# ML estimates for materials that may not exist (not simulated directly)

ML-r2SCAN+U gives tetragonal CaFeN$_{4}$ (calcium iron nitride) (space group I4$_{1}$/amd, #141) a predicted band gap of 0.00 eV. ML-PBEsol gives cubic YPt$_{3}$ intermetallic (space group Pm$\bar{3}$m, #221) a predicted band gap of 0.00 eV.